Zr5La [C2/m], (201) surface plane by ML-r2SCAN meta-GGA → E_vac − EF 3.23 eV
GeS2 [Fm-3m], (331) surface plane by ML-r2SCAN meta-GGA → E_vac − EF 5.54 eV